Values estimated by a neural network for real and hypothetical materials

[ML-r2SCAN+rVV10 with HSE06 band edges] Ga(010) on LiAlO2(100) (γ-LiAlO2 structure): n-type Schottky barrier = 2.87 eV
[ML-r2SCAN meta-GGA] Na2MgSi in P-43m, #215: ε_s = 31.1